A fitted model's guesses for real and hypothetical materials

non-crystalline HfO2–Ga2O3 (94.2 mol% HfO2, 5.8 mol% Ga2O3) by ML-r²SCAN (remark: a learned potential made the glass) -> ε(0) 18.4
Hf₀.₅Ga₀.₃₃W₀.₁₇O₂.₀₀₅ glass by ML-r²SCAN (remark: a learned potential made the glass) -> ε(0) 14.5
Ag₃₅Se₃₇Si₂₈ glass by ML-r²SCAN (remark: a learned potential made the glass) -> ε(0) 15.7
Zr₀.₄₇Bi₀.₄₇Hf₀.₀₆O₁.₇₆₅ glass by ML-r²SCAN (remark: a learned potential made the glass) -> ε(0) 25.2
As₁₅Ga₃₇Ge₁₀Se₃₈ glass by ML-r²SCAN (remark: a learned potential made the glass) -> ε(0) 14.3
Si₀.₄₃Ge₀.₃₈B₀.₁₉O₁.₉₀₅ glass by ML-r²SCAN (remark: a learned potential made the glass) -> ε(0) 4.37
Si₀.₄₄Zn₀.₄₂La₀.₁₁Ga₀.₀₃O₁.₅₁ glass by ML-r²SCAN (remark: a learned potential made the glass) -> ε(0) 9.7
La₀.₄₄Mg₀.₂₈Zr₀.₂₈O₁.₅ glass by ML-r²SCAN (remark: a learned potential made the glass) -> ε(0) 22.3
As₄₄Ge₄₇S₉ glass by ML-r²SCAN (remark: a learned potential made the glass) -> ε(0) 21.6
amorphous Sc65Y35 oxide by ML-r²SCAN (remark: a learned potential made the glass) -> ε(0) 19.7
Sn₀.₅₅In₀.₃₂Si₀.₁₃O₁.₈₄ glass by ML-r²SCAN (remark: a learned potential made the glass) -> ε(0) 13.8
amorphous Mg60Zr40 oxide by ML-r²SCAN (remark: a learned potential made the glass) -> ε(0) 16.6
amorphous Al45Si43Zr12 oxide by ML-r²SCAN (remark: a learned potential made the glass) -> ε(0) 7.06
amorphous Ta77Mg23 oxide by ML-r²SCAN (remark: a learned potential made the glass) -> ε(0) 17.2
Si₀.₇₁B₀.₁₇Te₀.₁₂OxNy glass (N/(N+O) = 0.11) by ML-r²SCAN (remark: a learned potential made the glass) -> ε(0) 5.00
Si₀.₇₆Ge₀.₁₄Mg₀.₁O₁.₉ glass by ML-r²SCAN (remark: a learned potential made the glass) -> ε(0) 4.59
Sn₀.₄Si₀.₃₅Ba₀.₂₅O₁.₇₅ glass by ML-r²SCAN (remark: a learned potential made the glass) -> ε(0) 10.6
Al₇₇H₁₂Ni₁₁ glass (2.344 g/cc) by ML-r²SCAN (remark: a learned potential made the glass) -> ε(0) 15.8
Zn₀.₇₆Si₀.₂₄O₁.₂₄ glass by ML-r²SCAN (remark: a learned potential made the glass) -> ε(0) 10.0
Zr₀.₅₉Hf₀.₄₁OxNy glass (N/(N+O) = 0.27) by ML-r²SCAN (remark: a learned potential made the glass) -> ε(0) 25.6
amorphous Ti34Ga20S46 by ML-r²SCAN (remark: a learned potential made the glass) -> ε(0) 21.0
Se₁₂Si₃₉Te₄₉ glass by ML-r²SCAN (remark: a learned potential made the glass) -> ε(0) 9.8
Hf₀.₆₆Y₀.₂₁Zr₀.₁₃O₁.₈₉₅ glass by ML-r²SCAN (remark: a learned potential made the glass) -> ε(0) 20.0
amorphous Ba82Co18 oxide by ML-r²SCAN (remark: a learned potential made the glass) -> ε(0) 16.8